Estimates, from a fitted model

# ML-estimated linear thermal expansion coefficient [10⁻⁶ K⁻¹]; ML-estimated room-temperature thermal conductivity [W/(m K)]
H2Hg (I4/mmm, No. 139) = 31.4 2.85
Cu2SnP = 16.4 37.2
GdAsO3 = 12.5 2.52
Sc0.93Yb0.07AlO3 = 8.3 6.4
H9I9K2Si3Ti = 29.9 0.95
Mn1.95Ca0.05N0.721Ce0.159 = 15.2 5.2
ZnBi2O4 = 11.3 1.60
Bi0.98Te0.02 (R-3m, No. 166) = 13.7 8.6
ZnGa2SiO6 = 6.1 4.23
Co0.05Ru0.95 = 7.3 71
Nb8C7 = 6.8 41.4
Ce0.04Pr0.96 = 11.3 8.4
SiTcO4 (I4_1/amd, No. 141) = 5.5 9.0
Al1.977Co0.028Si0.995Se0.75S4.25 = 8.7 2.24
ErSb0.01Bi0.99 = 11.8 15.1
platinic sulfate = 17.2 6.3
Ca0.9Cd0.1CO3 = 16.7 2.23
Sr6Be2Cu4GeO14 = 11.3 2.30
bromine(I) fluoride = 45.7 1.32
Mn0.8Fe0.2 = 17.2 9.7
PrSi2Rh2C = 9.3 13.1
BrGa2Fe = 18.8 2.53
Ge2N3 = 4.1 50
LaSb13 = 14.6 6.2
Mn5Be6Sn2O18 = 7.5 4.34
YBe13 = 8.9 59
Y2.88Ca0.12GaO6 = 10.0 3.89
Hf0.95Zr0.05N1.33 = 7.6 4.21
Cu6Sb5 = 15.5 28.5
PrCO3F = 15.5 2.01
Cd2O4Pt = 9.4 4.44
BaLi0.95Cs0.05F2.8O0.1 = 28.1 2.37